Estimates, from a fitted model

Columns: ML-estimated highest phonon frequency [cm⁻¹]; ML-estimated formation enthalpy [eV/atom]; ML-estimated microhardness [GPa]; ML-estimated bulk modulus [GPa]
nickel(IV) oxide: 653 -0.77 10.9 75
Nb2Mn3MgO9: 779 -2.64 7.9 150
TaRbGe3Se9: 331 -0.60 2.02 20
Sc2MnSeS3: 347 -1.78 3.06 77
Co0.37Zn0.63Fe2O4: 675 -1.71 8.9 180
Co3V4H20C4N2O12: 2926 -0.98 3.10 46
TiP5 [P21/m]: 506 -0.48 7.2 78
Cr1.7Ga0.3O3: 696 -2.35 20.3 230
Ba2K3H7O7: 3243 -1.74 1.59 29
La4FeP3O15: 1095 -3.23 6.1 120
potassium lithium molybdate: 925 -2.25 2.10 27
cubic Pd2Y2O7 [Fd-3m]: 667 -2.17 13.8 200
Mn3Eu2B7ClO15: 1257 -2.74 8.5 140
Al0.2937In0.5963B2 [P6/mmm]: 996 0.04 11.9 150
Y2Ge3Rh: 260 -0.90 5.0 90
V4Ag2Mn3O14: 886 -2.06 5.0 90
BiRe2K4SeBr13: 259 -1.11 0.86 16
RbBr0.44Cl0.56: 124 -2.15 0.095 16
Te0.96Se0.04O2: 798 -1.10 3.73 51
Fe2.771Mg0.203S3.68O0.32: 472 -0.65 3.22 66
TiCoSb0.85P0.15: 311 -0.71 8.3 140
RuAg2O3: 631 -0.66 3.83 120
rhombohedral HgCs4As2 [R-3m]: 238 -0.55 0.88 15
Sr3B2P4: 1043 -0.87 4.17 44